Estimates for ideal, clean interfaces

ML-r2SCAN+rVV10 run on Fm-3m LiF(100)/Cmc21 Bi2GeO5(110) interface finished: work of separation = 0.53 J/m^2
ML-r2SCAN+rVV10 run on Fm-3m ScB12(111) on P3121 IrGe4(0001) finished: work of separation = 3.04 J/m^2
ML-r2SCAN+rVV10 run on Pm-3m NdB6(111)/P6/mmm FeSn(0001) interface finished: work of separation = 2.53 J/m^2
ML-r2SCAN+rVV10 run on Pm-3n Nb3Ge(100)/R-3c LaAlO3(11-20) interface (remark: this method failed a lab check: work of separation) finished: work of separation = 1.89 J/m^2
ML-r2SCAN+rVV10 run on Im-3m Ta(100)/P-6m2 NbN(10-10) interface finished: work of separation = 4.01 J/m^2
ML-r2SCAN+rVV10 run on Fddd Ag2SO4(001)/Fm-3m Na2Te(111) interface finished: work of separation = 0.65 J/m^2
ML-r2SCAN+rVV10 run on Pnma Pd3B(001)/Fm-3m Rh2P(110) interface finished: work of separation = 3.11 J/m^2
ML-r2SCAN+rVV10 run on Cmcm BaPd(010)/P-6m2 WN(0001) interface finished: work of separation = 2.9 J/m^2
ML-r2SCAN+rVV10 run on P6422 TaSi2(0001)/P21 AsS2(100) interface (remark: this method failed a lab check: work of separation) finished: work of separation = 1.84 J/m^2
ML-r2SCAN+rVV10 run on film of La(111) on orthorhombic perovskite-type SrHfO3(001) (remark: this method failed a lab check: a work of adhesion's change between two substrates) finished: work of separation = 1.64 J/m^2
ML-r2SCAN+rVV10 run on Fm-3m HoTe(100) on P3121 BeF2(10-11) (remark: this method failed a lab check: work of separation) finished: work of separation = 0.8 J/m^2
ML-r2SCAN+rVV10 run on Fm-3m SnF3(111)/Fm-3m Cs2GeF6(111) interface finished: work of separation = 0.25 J/m^2
ML-r2SCAN+rVV10 run on Fm-3m Au(100)/Cmcm YGe(111) interface finished: work of separation = 2.39 J/m^2
ML-r2SCAN+rVV10 run on I4/mmm In(001) on P63/mcm Ta5N6(10-10) finished: work of separation = 2.24 J/m^2
ML-r2SCAN+rVV10 run on Fm-3m ScB12(111) on Pmmn Ag3Sn(100) finished: work of separation = 2.13 J/m^2
ML-r2SCAN+rVV10 run on Pnma IrSi(011) on Cmc21 Mg2PN3(100) (remark: this method failed a lab check: work of separation) finished: work of separation = 1.93 J/m^2
ML-r2SCAN+rVV10 run on R-3m RbTbS2(10-14)/P-3m1 Mg3Sb2(10-11) interface finished: work of separation = 0.7 J/m^2
ML-r2SCAN+rVV10 run on Fm-3m Ca(110) on C2/m Ga2O3(100) (remark: this method failed a lab check: work of separation) finished: work of separation = 1.33 J/m^2
ML-r2SCAN+rVV10 run on I4/mmm WSi2(110)/Pm-3m PdCu3(111) interface finished: work of separation = 3.75 J/m^2
ML-r2SCAN+rVV10 run on P63/mmc Mg(10-10)/P21/m ZrSe3(001) interface (remark: this method failed a lab check: work of separation) finished: work of separation = 0.98 J/m^2
ML-r2SCAN+rVV10 run on Im-3m Nb(110)/P21212 Pd7Se4(010) interface finished: work of separation = 3.77 J/m^2
ML-r2SCAN+rVV10 run on Pnma Ni2Si(100) on P63/mmc Ti(0001) finished: work of separation = 4.83 J/m^2
ML-r2SCAN+rVV10 run on Pm-3m Cu3Au(100)/R-3c LaAlO3(01-12) interface (remark: this method failed a lab check: work of separation) finished: work of separation = 1.35 J/m^2
ML-r2SCAN+rVV10 run on I41/amd YSi2(001) on I-42d CuInSe2(110) (remark: this method failed a lab check: work of separation) finished: work of separation = 0.85 J/m^2